Estimates, from a fitted model

Yes — the room-temperature ML-estimated highest Γ-point phonon frequency of KCr(SiO3)2 is 1100 wavenumbers.

Yes — the room-temperature ML-estimated highest Γ-point phonon frequency of Y2SnBr2 is 200 wavenumbers.

Yes — the room-temperature ML-estimated highest Γ-point phonon frequency of Hf0.68Zr0.32SiO4 is 1100 wavenumbers.